Machine-learning estimates, not calculations

| compound | functional | remark | work of separation [J m-2] |
|---|---|---|---|
| Sr(0001)/BaF2(110) interface | surrogate r2SCAN+rVV10 | this method failed a lab check: work of separation | 0.4 |
| Y(0001)/OsO2(110) interface | surrogate r2SCAN+rVV10 | this method has passed no lab check, and failed one on pairs that react | 5.15 |
| P6/mmm TaB2(0001) on Pm-3m ScPt(110) | surrogate r2SCAN+rVV10 | - | 3.86 |
| Ta3Al2C(110)/YB6(110) interface | surrogate r2SCAN+rVV10 | - | 3.54 |
| hexagonal Co(0001)/Y3Ge4(001) interface | surrogate r2SCAN+rVV10 | - | 2.77 |
| P63/mmc Pt2B(0001) on Cmc21 Rb2Se3(110) | surrogate r2SCAN+rVV10 | this method failed a lab check: work of separation | 1.05 |
| In(101)/ErMg(111) interface | surrogate r2SCAN+rVV10 | - | 2.39 |
| P-6m2 WC(10-10) on P63/mmc WSe2(0001) | surrogate r2SCAN+rVV10 | this method failed a lab check: work of separation | 0.47 |